formula & symmetry & method & photon energy at which the direct absorption coefficient reaches 1 μm⁻¹ [eV] \\
\hline
La2TiO5 & Cmcm & ML-r2SCAN shifted to the HSE06 gap & 5.06 \\
Ga7H6CuNb2N4O7 & P-1 & ML-r2SCAN+rVV10 shifted to the HSE06 gap & 2.90 \\
ErK$_{3}$N$_{2}$O$_{8}$ & P$\bar{3}$m1 & ML-r2SCAN shifted to the HSE06 gap & 6.64 \\
Br$_{6}$In$_{2}$Tc & R$\bar{3}$ & ML-r2SCAN+rVV10 shifted to the HSE06 gap & 1.94 \\